| Formula | Symmetry | Functional | Mean electron effective mass [electron masses] |
|---|---|---|---|
| RhYO3 | Pnma | ML-r2SCAN+U | 2.4 |
| SmSbS3 | P21/c, No. 14 | ML-HSE06 with spin-orbit coupling where it matters, over all directions | 0.9 |
| Sm3ScO6 | R-3, No. 148 | ML-HSE06 with spin-orbit coupling where it matters, over all directions | 0.6 |
| RbUCl6 | R-3, No. 148 | ML-r2SCAN+rVV10 | 10 |